Estimated by a model fitted to DFT

ZnTe [F-43m], migration of interstitial Se, zinc-blende, charge 0; estimated r2SCAN; migration barrier: 0.66 eV
wurtzite GaN, B_Ga substitutional defect next to substitutional Ag on the Ga site; ML-predicted HSE06 (remark: shallow levels aren't counted); energy of the -1/-2 transition above the valence band top: 1.75 eV
cubic Y2O3 [Ia-3], Li on the Y site paired with an O_i interstitial; surrogate HSE06 (remark: shallow levels aren't counted); ε(0/-1) above the valence band maximum: 1.67 eV
CuAu-I ordered InGaAs2, complex of As in place of one Ga atom and a Fe_Ga substitution, an ordered alloy; surrogate HSE06 (remark: shallow levels aren't counted); transition level below conduction band (+1/0): 0.13 eV
hexagonal La2O3 [P-3m1], O monovacancy in the first coordination shell of a single Zn atom replacing La; estimated HSE06; binding energy (positive if they attract) (Fermi level at the conduction band's bottom): 0.34 eV
4H-SiC, 1NN complex of one As atom in place of a host Si atom with Zn at a site normally held by Si; ML-HSE06; reaction energy gain for As_Si(+1) + Zn_Si(0) → As_Si–Zn_Si(+1): 0.14 eV
SnO2 [P42/mnm], Hf migration by the interstitial mechanism, rutile, charge +3; ML-estimated r2SCAN; migration enthalpy: 1.37 eV
β-Ga2O3, titanium replacing a gallium atom beside molybdenum on the gallium site; surrogate HSE06; neutral-state association energy: 0.05 eV